Output of a DFT surrogate for known or invented materials

- Ni2Ge on BP(110): ML-r²SCAN specific interfacial energy 1.6 J/m2
- Mo3Os deposited on Ga2AsP(110): ML-r²SCAN specific interfacial energy 1.2 J/m2